Calculated results with some random noise added

| compound | symmetry | system | functional | remark | result |
|---|---|---|---|---|---|
| AlN | P63mc | Na on interstitial sites with charge +1, wurtzite | approximate HSE06 | r2SCAN's barrier changed by +0.40 eV from the smaller supercell to the larger, so it may not be converged in the cell's size | migration energy (within the (0 0 1) plane) 1.07 eV |
| bixbyite Sc2O3 | - | F substituting for O next to Zr at a Sc site | approximate HSE06 | - | pair binding energy (F_O(+1) + Zr_Sc(0) → F_O–Zr_Sc(+1)) -0.19 eV |